## rhombohedral Mo3Te4(10-11)/cubic LaB6(111) interface
ML-r²SCAN+rVV10 results
remark: this method failed a lab check
ideal work of separation (W_sep): 0.77 J m-2

## monoclinic Cu2SiSe3(010)/cubic Cu2O(110) interface
ML-r²SCAN+rVV10 results
remark: this method failed a lab check
ideal work of separation (W_sep): 1.09 J m-2

## orthorhombic La3TaO7(001)/rhombohedral BaTiO3(11-20) interface
ML-r²SCAN+rVV10 results
remark: this method failed a lab check
ideal work of separation (W_sep): 1.57 J m-2

## cubic K2Te(111)/trigonal SrGeTeO6(0001) interface
ML-r²SCAN+rVV10 results
remark: this method failed a lab check
ideal work of separation (W_sep): 0.82 J m-2

## cubic KCl(100)/cubic TbTe(100) interface
ML-r²SCAN+rVV10 results
remark: this method failed a lab check
ideal work of separation (W_sep): 0.37 J m-2

## orthorhombic Ag3Sn(100)/SiC(110) (F-43m) interface
ML-r²SCAN+rVV10 results
remark: this method failed a lab check
ideal work of separation (W_sep): 1.89 J m-2

## Fm-3m Cu(111) on Pm-3m LiTl(100)
ML-r²SCAN+rVV10 results
remark: this method failed a lab check
ideal work of separation (W_sep): 1.94 J m-2

## tetragonal Sn(100)/cubic RuGe(100) interface
ML-r²SCAN+rVV10 results
remark: this method failed a lab check
ideal work of separation (W_sep): 2.25 J m-2

## Pm-3m TaIr3(100) on P63/mmc PtSn(10-10)
ML-r²SCAN+rVV10 results
remark: this method failed a lab check
ideal work of separation (W_sep): 3.19 J m-2

## tetragonal Ni3P(110)/cubic ZrB12(110) interface
ML-r²SCAN+rVV10 results
remark: this method failed a lab check
ideal work of separation (W_sep): 3.28 J m-2

## tetragonal In(101)/cubic RbBr(100) interface
ML-r²SCAN+rVV10 results
remark: this method failed a lab check
ideal work of separation (W_sep): 0.25 J m-2

## I4/mmm WSi2(001) on P6/mmm NbB2(10-11)
ML-r²SCAN+rVV10 results
remark: this method failed a lab check
ideal work of separation (W_sep): 3.11 J m-2

## triclinic HfZrO4(101) [baddeleyite (-101)]/SiO2(110) (I-42d) interface
ML-r²SCAN+rVV10 results
remark: this method failed a lab check
ideal work of separation (W_sep): 2.74 J m-2

## orthorhombic MgNb2O6(010)/orthorhombic LaScO3(100) interface
ML-r²SCAN+rVV10 results
remark: this method failed a lab check
ideal work of separation (W_sep): 1.73 J m-2

## tetragonal CaMoO4(001)/cubic GaN(110) interface
ML-r²SCAN+rVV10 results
remark: this method failed a lab check
ideal work of separation (W_sep): 1.25 J m-2

## trigonal TiS2(0001)/orthorhombic Ca2SiO4(100) interface
ML-r²SCAN+rVV10 results
remark: this method failed a lab check
ideal work of separation (W_sep): 0.40 J m-2

## Im-3m V(110) on I4/mmm Y2SbSe2(103)
ML-r²SCAN+rVV10 results
remark: this method failed a lab check
ideal work of separation (W_sep): 2.50 J m-2

## cubic LiBr(100)/trigonal Nd2O2Se(01-11) interface
ML-r²SCAN+rVV10 results
remark: this method failed a lab check
ideal work of separation (W_sep): 0.61 J m-2

## tetragonal Sr2TiO4(001)/tetragonal Ba2ZrS4(001) interface
ML-r²SCAN+rVV10 results
remark: this method failed a lab check
ideal work of separation (W_sep): 0.69 J m-2

## P6422 TaSi2(0001) on Fd-3m C(111), fit 4
ML-r²SCAN+rVV10 results
remark: this method failed a lab check
ideal work of separation (W_sep): 5.42 J m-2

## cubic Sr3SnO(111)/tetragonal HfSiS(001) interface
ML-r²SCAN+rVV10 results
remark: this method failed a lab check
ideal work of separation (W_sep): 1.35 J m-2

## cubic Au(111)/cubic CoAl2O4(100) interface
ML-r²SCAN+rVV10 results
remark: this method failed a lab check
ideal work of separation (W_sep): 1.07 J m-2

## cubic Y2Ti2O7(110)/rhombohedral Ba3Nb2O8(0001) interface, coincidence cell 2
ML-r²SCAN+rVV10 results
remark: this method failed a lab check
ideal work of separation (W_sep): 1.13 J m-2

## I4/mmm Gd2BiO2(001) on I222 Ag2BaSnS4(001), fit 2
ML-r²SCAN+rVV10 results
remark: this method failed a lab check
ideal work of separation (W_sep): 2.09 J m-2

## cubic NaCl(100)/hexagonal BeO(11-20) interface
ML-r²SCAN+rVV10 results
remark: this method failed a lab check
ideal work of separation (W_sep): 0.32 J m-2

## Pnma Sr2Ge(100) on F-43m SiC(110)
ML-r²SCAN+rVV10 results
remark: this method failed a lab check
ideal work of separation (W_sep): 1.65 J m-2

## cubic YNi2(100)/cubic NbN(100) interface, coincidence cell 2
ML-r²SCAN+rVV10 results
remark: this method failed a lab check
ideal work of separation (W_sep): 2.49 J m-2

## cubic LiBr(110)/trigonal SrGeTeO6(0001) interface
ML-r²SCAN+rVV10 results
remark: this method failed a lab check
ideal work of separation (W_sep): 0.53 J m-2

## cubic Cu(111)/hexagonal BaAgP(0001) interface
ML-r²SCAN+rVV10 results
remark: this method failed a lab check
ideal work of separation (W_sep): 0.90 J m-2

## cubic V3Sb(100)/cubic Lu2O3(100) interface
ML-r²SCAN+rVV10 results
remark: this method failed a lab check
ideal work of separation (W_sep): 2.30 J m-2

## I4/m Nb5Te4(100) on I4/mmm SnF4(001)
ML-r²SCAN+rVV10 results
remark: this method failed a lab check
ideal work of separation (W_sep): 0.61 J m-2

## orthorhombic HfSi(210)/cubic CaF2(111) interface
ML-r²SCAN+rVV10 results
remark: this method failed a lab check
ideal work of separation (W_sep): 0.74 J m-2